In place of calculations or measurements, all entries below give a machine-learned model's estimate of what the named method would yield. Some random noise has been added.

Using ML-r²SCAN, we find that the segregation energy (final minus initial energy as the dopant leaves the semiconductor interior for the best interface site) for the HfSi/SiGe(110) heterointerface hosting the Co interstitial (remark: an idealized interface) is about -2.9 eV.
According to ML-HSE, the interstitial trapping energy (energy before capture minus energy after, neutral charge states throughout) for the defect in diamond-cubic Ge made by adding the O_i defect to the vacancy-dopant cluster Be2V equals about 2.80 eV.
For S substituting for Ge at the interface of Ge(110) with an overlayer of Ni₃Si (remark: an idealized interface), we find the ML-r²SCAN interfacial segregation energy to be -2.9 eV.
With the ML-r2SCAN+rVV10 functional, the relaxed work of separation (impurity left on the energetically preferred surface) for the CuPd(110)/Hf-terminated SrHfO₃(101) (orthorhombic perovskite structure) boundary decorated with C at an areal density of 10.5 nm^-2 (remark: this method failed a lab check: a work of adhesion's change between two substrates) works out to 0.94 J m-2.
When Co on Si's site next to interstitial Pd in diamond cubic Si (Fd-3m) is treated with ML-HSE, the binding energy (positive if they attract) (between neutral defects) is 1.4 eV.
ML-r²SCAN interfacial segregation energy for the Sn-on-Si substitution located at the Si(001)/Ni₂Ga₃ (relaxed from COD 7221118) boundary (remark: an idealized interface): about -0.5 eV.
The short answer is that the ML-HSE binding energy (positive if they attract) (between neutral defects) for Sb on Si's site next to interstitial Cl in HfSiO4 (I41/amd) is 5.7 eV.
The binding energy of the complex (neutral pair from neutral constituents, energy released on pairing) for a vacancy of Si next to interstitial Cr in zinc-blende SiGe (F-43m, an ordered alloy), according to ML-HSE, is about 2.8 eV.
In the ML-HSE description of diamond cubic Si (Fd-3m) containing the Co interstitial attached to a single Sb3V defect, the capture energy (drop in energy on adding one neutral interstitial to the neutral cluster) is 2.3 eV.
Within the ML-HSE approximation, the pairing energy (positive = bound) for neutral defects for a substitutional H impurity at the As site paired with a substitutional Si impurity at the As site in cubic boron arsenide (F$\bar{4}$3m) takes the value 1.21 eV.
Within the ML-r²SCAN approximation, the relaxed adhesion energy (work per area to split the interface, minimized over which surface keeps the impurity) for the Pd(001)-on-BaO-terminated BaTiO₃(001) (cubic perovskite structure) interface carrying H at an areal density of 2.5 nm^-2 (remark: not checked against measurements) takes the value 0.7 J m-2.
